Surrogate-model predictions

## monoclinic ZrO2, interstitial H next to one Li atom in an interstitial position
ML-predicted HSE06 results
association energy for H_i(+1) + Li_i(+1) → H_i–Li_i(+2): -0.04 eV

## 4H-SiC, N interstitial directly beside the Sc_Si substitutional defect
estimated HSE06 results
binding energy in the neutral charge state: 1.69 eV

## baddeleyite-type HfO2, Ag_Hf-La_Hf complex
estimated HSE06 results
complex binding energy, Ag_Hf(0) + La_Hf(-1) → Ag_Hf–La_Hf(-1): 0.96 eV

## wurtzite GaN (P63mc), extra, interstitial Ga atom beside F on the N site
surrogate HSE06 results
binding energy of the 0 complex: 1.93 eV

## α-Al2O3, Mn on the Al sublattice in the first coordination shell of substitutional C on the O site
estimated HSE06 results
binding energy for C_O(0) + Mn_Al(0) → C_O–Mn_Al(0): 1.58 eV